Values estimated by a neural network for materials that may not exist (not first-principles results).

single-layer WS2 supported on Nb2CS2 / ML-r2SCAN+rVV10 with HSE06 band edges (remark: this method failed a lab check) / φBn: 1.76 eV
single-layer ZrS2 supported on TaN(110) / ML-r2SCAN+rVV10 with HSE06 band edges (remark: this method failed a lab check) / φBn: 0.40 eV